Surrogate-model predictions

We ran ML-predicted r2SCAN+rVV10 on I4/mcm Fe$_{2}$B(101) deposited on P$\bar{3}$m1 SrMg$_{2}$Bi$_{2}$(0001) (remark: this method failed a lab check: work of separation) and found that its work per unit area to separate the interface into two free surfaces is 1.54 J m⁻².
We ran ML-predicted r2SCAN+rVV10 on Pnma K$_{2}$SO$_{4}$(100) deposited on R$\bar{3}$m Ba$_{3}$P$_{2}$O$_{8}$(0001) and found that its work per unit area to separate the interface into two free surfaces is 0.69 J m⁻².
We ran ML-predicted r2SCAN+rVV10 on Pd(111) on AlN(10−10) (wurtzite structure) (remark: this method failed its lab check) and found that its reversible work per unit area to separate the interface into two free surfaces is 2.7 J m⁻².
We ran ML-predicted r2SCAN+rVV10 on R$\bar{3}$m NaInSe$_{2}$(11$\bar{2}$0) deposited on P2$_{1}$/c Ca$_{3}$WO$_{6}$(10$\bar{1}$) and found that its work per unit area to separate the interface into two free surfaces is 1.1 J m⁻².
We ran ML-predicted r2SCAN+rVV10 on the interface between Zr(0001) and MoSi-terminated Mo$_{3}$Si(001) (A15 type) (remark: this method has passed no lab check, and failed one on pairs that react) and found that its reversible work per unit area to separate the interface into two free surfaces is 4.01 J m⁻².
We ran ML-predicted r2SCAN+rVV10 on Pnma TiB(001) deposited on I4/mmm NbPd$_{3}$(001) and found that its work per unit area to separate the interface into two free surfaces is 4.67 J m⁻².
We ran ML-predicted r2SCAN+rVV10 on Fm-3m YH2(111) on P-62m CaAgAs(0001) (remark: this method failed a lab check: work of separation) and found that its work per unit area to separate the interface into two free surfaces is 0.68 J m⁻².
We ran ML-predicted r2SCAN+rVV10 on Fm-3m Al(110) on P-3m1 PdTe2(0001) and found that its work per unit area to separate the interface into two free surfaces is 1.08 J m⁻².
When Rh(001) on SnO2(100) (rutile structure) is calculated with ML-predicted r2SCAN+rVV10 (remark: this method failed a lab check: a work of adhesion's change between two substrates), the reversible work per unit area to separate the interface into two free surfaces is 2.1 J m⁻².
We ran ML-predicted r2SCAN+rVV10 on I4/mcm Ta2Si(211) on Pnma SrCO3(001) (remark: this method failed a lab check: work of separation) and found that its work per unit area to separate the interface into two free surfaces is 0.73 J m⁻².
When Pmmn Ag$_{3}$Sn(001) deposited on Pnma BaCu$_{2}$S$_{2}$(001) is calculated with ML-predicted r2SCAN+rVV10 (remark: this method failed a lab check: work of separation), the work per unit area to separate the interface into two free surfaces is 1.2 J m⁻².
When P6/mmm ThNi$_{2}$(10$\bar{1}$1) deposited on P$\bar{4}$2$_{1}$c Pd$_{4}$Se(110) is calculated with ML-predicted r2SCAN+rVV10, the work per unit area to separate the interface into two free surfaces is 3.85 J m⁻².
We ran ML-predicted r2SCAN+rVV10 on F-43m ZnS(110) on Cmc21 Zn2PN3(100) and found that its work per unit area to separate the interface into two free surfaces is 0.66 J m⁻².
When Pnma IrGe(001) deposited on Cmcm InBr(010) is calculated with ML-predicted r2SCAN+rVV10 (remark: this method failed a lab check: work of separation), the work per unit area to separate the interface into two free surfaces is 0.98 J m⁻².
When I-42d CuPN2(100) on P63/m AcCl3(10-10) is calculated with ML-predicted r2SCAN+rVV10, the work per unit area to separate the interface into two free surfaces is 0.64 J m⁻².
We ran ML-predicted r2SCAN+rVV10 on P6/mmm LaGa$_{2}$(10$\bar{1}$1) deposited on R$\bar{3}$m KDyS$_{2}$(10$\bar{1}$4) (remark: this method failed a lab check: work of separation) and found that its work per unit area to separate the interface into two free surfaces is 0.93 J m⁻².